{"compound": "monoclinic Na6Si2S7", "space_group": "No. 15", "method": "ML-r2SCAN meta-GGA", "formation energy [eV per atom]": -1.26}